Estimates from a network trained on simulations:

With ML-r²SCAN, we obtain for LaZnSn in P-62m a K0 of 61 GPa. Calculations on Nb6Al2Ni3CS2 in Cmmm with ML-r²SCAN yield an estimated VBM–CBM gap of 0.00 eV. With ML-r²SCAN+rVV10, we obtain for amorphous (ZrO2)0.709(Nb2O5)0.086(TiO2)0.149(Ta2O5)0.057 (remark: a learned potential made the glass) a mass per unit volume of 5.51 g cm⁻³. Calculations on Si/Si0.96875Ge0.03125 on Si0.4375Ge0.5625(001) with ML-HSE06 + spin-orbit coupling (remark: this method failed a lab check) yield a barrier height for holes going from Si to Si0.96875Ge0.03125 of -0.02 eV. Calculations on orthorhombic InGaN2(100) [wurtzite (11-20)] deposited on cubic Na2S(111) with ML-r²SCAN+rVV10 (remark: this method failed a lab check) yield an ideal work of separation of 0.87 J/m². With ML-r²SCAN+rVV10, we obtain for monoclinic Gd3BiO3(001) deposited on cubic Pt(111) (remark: this method failed a lab check) an ideal work of separation of 2.83 J/m². Calculations on a Rh2Si/β-Ga2O3(-201) Schottky junction with ML-r²SCAN yield a specific interfacial energy of 1.30 J/m². With ML-r²SCAN+rVV10, we obtain for the AuBr(001) surface in I41/amd a surface energy of 0.15 J/m². With ML-r²SCAN, we obtain for Ac2Zr2O7 in Fd-3m an εs of 32.3. Calculations on MnSnSb2O8 in Cmmm with ML-r²SCAN+U yield a G of 88 GPa. With ML-r²SCAN with HSE06 band edges, we obtain for a native Al interstitial in Y3AlO6 in Ia-3 (remark: further charges may be stable) a (-/0) charge transition level above the VBM of 4.43 eV. With ML-r²SCAN, we obtain for the As_Mn–Mn_As double antisite in Ca2MnAs3O10 in P-1 (charge: 0) a ΔE for site exchange of a nearby atom pair of 2.01 eV.